crystal, space group, functional, electrical resistivity at 300 K [micro-ohm cm]
ScMnGa2, Cmcm, ML-DFT (r2SCAN), 35.6